## LaWB3 (lanthanum tungsten boride) in Cmcm, (131) surface
ML-BEEF-vdW, on RPBE's structures results
adsorption energy ΔE_O calculated with the BEEF-vdW functional: -2.51 eV

## YTaO2 (yttrium tantalum oxide) in P63/mmc, point defect Pd_O
ML-r²SCAN with HSE06 band edges results
remark: further charges may be stable
(-1/0) defect level above the top of the valence band: 0.38 eV

## NiZn on top of Si(001), with Ag segregated at the interface
ML-r2SCAN results
specific interface energy γi: 0.47 J/m^2

## As2SeS2 in Immm, As vacancy hopping, ion charge: 3, path: the easiest
ML-r²SCAN+rVV10 on a learned potential's paths results
activation barrier for hopping: 0.64 eV